ML-r2SCAN+U gives cubic Ba1 Ni1 O6 Sr1 W1 (F-43m) (remark: without LO-TO splitting) a maximum zone-center phonon frequency (no LO-TO splitting) of 855 cm-1.
ML-r2SCAN gives tetragonal La1 Mn1 O1 Sb1 (P4/nmm) (remark: without LO-TO splitting) a maximum zone-center phonon frequency (no LO-TO splitting) of 395 cm-1.